compound  space group  functional  remark  result
TiP2O7  P3m1, #156  ML-r2SCAN+U  -  bulk modulus B 111 GPa
BaMoO4(101) on top of Al(111)  -  ML-r2SCAN+rVV10  this method failed a lab check  work of interfacial separation 0.63 J/m²